Estimates for ideal, clean interfaces

Compound  Functional  Remark  Work of separation [J/m2]
Fd-3m SrPd2(111) on R-3m HgIn(01-12)  ML-r²SCAN+rVV10  -  2.09
fcc Pt(110) on orthorhombic Cs<sub>2</sub>S<sub>3</sub>(110)  ML-r²SCAN+rVV10  this method failed a lab check: work of separation  1.07